Gd2O9Si3 (10-10) surface (P63/mcm), from the bulk band edges; ML-r²SCAN; valence band maximum below the vacuum level: 7.3 eV
CaHCl (P4/nmm), (001) surface, from the bulk band edges; ML-HSE06; valence band maximum below the vacuum level: 7.4 eV
SbSe3Y (10-1) surface (P21/m), from the bulk band edges; ML-HSE06; valence band maximum below the vacuum level: 5.4 eV
LaO2 (20-1) surface (C2/c), from the bulk band edges; ML-r²SCAN; valence band maximum below the vacuum level: 5.5 eV
SbAgO3 (P21/m), (10-1) surface, from the bulk band edges; ML-r²SCAN+rVV10; valence band maximum below the vacuum level: 6.3 eV
spinel nickel orthogermanate (111) surface, from the bulk band edges; ML-r²SCAN+U; valence band maximum below the vacuum level: 4.8 eV
FeBO3 (iron(III) borate) (R-3c), (01-18) slab, from the bulk band edges; ML-HSE06; valence band maximum below the vacuum level: 8.7 eV
As3Cd2Ge2P (100) surface (C2), from the bulk band edges; ML-HSE06; valence band maximum below the vacuum level: 5.3 eV
PbSe8Sn3 (31-1) surface (C2/m), from the bulk band edges; ML-r²SCAN+rVV10; valence band maximum below the vacuum level: 5.9 eV
AcBaCuS3 (100) surface (Pnma), from the bulk band edges; ML-HSE06; valence band maximum below the vacuum level: 5.0 eV
As2Mg2Sr (10-11) surface (P-3m1), from the bulk band edges; ML-HSE06; valence band maximum below the vacuum level: 4.0 eV
HLa3N4Si (100) surface (Pnma), from the bulk band edges; ML-HSE06; valence band maximum below the vacuum level: 4.6 eV
NH6PO4 (I-42d), (110) surface, from the bulk band edges; ML-r²SCAN; valence band maximum below the vacuum level: 7.3 eV
B2BaFKO6Zn2 (11-28) surface (P-31c), from the bulk band edges; ML-r²SCAN; valence band maximum below the vacuum level: 5.9 eV
Ca2SnO4 (dicalcium stannate) (P4122), (100) slab, from the bulk band edges; ML-r²SCAN; valence band maximum below the vacuum level: 5.4 eV
Na3BS3 (sodium orthothioborate) (C2/c), (201) slab, from the bulk band edges; ML-HSE06; valence band maximum below the vacuum level: 5.2 eV
B6CaO12Sr2 (10-17) surface (R-3), from the bulk band edges; ML-r²SCAN; valence band maximum below the vacuum level: 6.9 eV
Ga2(SeO3)F2 (Pnma), (011) surface, from the bulk band edges; ML-r²SCAN+U; valence band maximum below the vacuum level: 8.0 eV
TiOF2 (P4bm), (110) surface, from the bulk band edges; ML-HSE06; valence band maximum below the vacuum level: 10.1 eV
MoN3Y (110) surface (C2/c), from the bulk band edges; ML-r²SCAN; valence band maximum below the vacuum level: 5.9 eV
AcB6GaO18Sr6 (0001) surface (R-3), from the bulk band edges; ML-r²SCAN; valence band maximum below the vacuum level: 5.6 eV
MgO13Sb2Sr7 (010) surface (Cmcm), from the bulk band edges; ML-HSE06; valence band maximum below the vacuum level: 4.9 eV
Ta3As6ClO21F2 (P-3m1), (01-11) surface, from the bulk band edges; ML-HSE06; valence band maximum below the vacuum level: 9.7 eV
Ga2GeO5 (110) surface (Pnnm), from the bulk band edges; ML-HSE06; valence band maximum below the vacuum level: 10.2 eV